Neural-network predictions (not first-principles results)

formula	theory	remark	electron injection barrier [eV]
indium(110)/Ga₂AsP(100) [zincblende (110)] interface	ML-r2SCAN+rVV10 with HSE06 band edges	this method failed a lab check	1.2
R-3m PtCoO2(0001) on P4/nmm WO3(001)	ML-r2SCAN+rVV10 with HSE06 band edges	this method failed a lab check	-0.6
lanthanum hexaboride (111)/In₄Sn₃O₁₂(001) interface, fit 2	ML-r2SCAN+rVV10 with HSE06 band edges	this method failed a lab check	-0.5
thorium monotelluride (110)/AlGaN₂(100) [wurtzite (11-20)] interface	ML-r2SCAN+rVV10 with HSE06 band edges	this method failed a lab check	1.5
HoTl(100)/Bi₄Te₃(011̄5) interface	ML-r2SCAN+rVV10 with HSE06 band edges	this method failed a lab check; 4f levels left out	0.0
vanadium diboride (101̄1)/lanthanum fluoride selenide (101̄0) interface	ML-r2SCAN+rVV10 with HSE06 band edges	this method failed a lab check	0.6
NdHg(100)/tin dioxide (100) interface	ML-r2SCAN+rVV10 with HSE06 band edges	this method failed a lab check; 4f levels left out	-0.8
molybdenum disilicide (101)/cobalt triantimonide (110) interface	ML-r2SCAN+rVV10 with HSE06 band edges	this method failed a lab check	0.6
gold(100)/boron oxide (011̄1) interface	ML-r2SCAN+rVV10 with HSE06 band edges	this method failed a lab check	3.5
HoHg(111)/tellurium(101̄0) interface	ML-r2SCAN+rVV10 with HSE06 band edges	this method failed a lab check; 4f levels left out	0.3
C2 Ni5Ge3(100) on C2/c Ba2ZnO3(001)	ML-r2SCAN+rVV10 with HSE06 band edges	this method failed a lab check	1.7
copper(111)/AlGaN₂(100) [wurtzite (11-20)] interface	ML-r2SCAN+rVV10 with HSE06 band edges	this method failed a lab check	2.1
Cu₆Sn₅(110)/AlGaN₂(010) [wurtzite (10-10)] interface, fit 2	ML-r2SCAN+rVV10 with HSE06 band edges	this method failed a lab check	2.1
Nb₃Au(111)/YCuO₂(112̄0) interface, fit 2	ML-r2SCAN+rVV10 with HSE06 band edges	this method failed a lab check	1.5
TbZn(100)/barium nickelate (101̄0) interface	ML-r2SCAN+rVV10 with HSE06 band edges	this method failed a lab check; 4f levels left out	0.4
Pnma PtSi(101) on Fm-3m Xe(100)	ML-r2SCAN+rVV10 with HSE06 band edges	this method failed a lab check	3.6